Values estimated by a neural network (not calculations)

With ML-DD-r2SCANH with spin-orbit coupling, we obtain for MgIn4Se7 [Pmn21] a bandgap difference (lowest direct − fundamental, DD-r2SCANH) of 0.002 eV.